ML estimates (not simulated directly):

When SbCu3Fe4O12 [Im-3, no. 204] is calculated with ML-r2SCAN+U, the electron density-of-states effective mass is 13.6 m0. When PbZnNiO4 [Imma] is calculated with ML-r2SCAN+U, the electron density-of-states effective mass is 0.242 m0. When C7H14Cl2N6OS2 [P-1, no. 2] is calculated with ML-r2SCAN+rVV10, the electron density-of-states effective mass is 6.7 m0. We ran ML-r2SCAN+rVV10 on K10SrCl9F3 [P6322, no. 182] and found that its electron density-of-states effective mass is 0.50 m0. We ran ML-r2SCAN on BaAgRhO6 [P-31c, no. 163] and found that its electron density-of-states effective mass is 12.0 m0. When K6SeS2F12 [C2/c] is calculated with ML-r2SCAN, the electron density-of-states effective mass is 7.4 m0. When CaSnF6 [R-3, no. 148] is calculated with ML-r2SCAN, the electron density-of-states effective mass is 0.74 m0. We ran ML-r2SCAN on Ti(SeO4)2 [R3] and found that its electron density-of-states effective mass is 6.2 m0.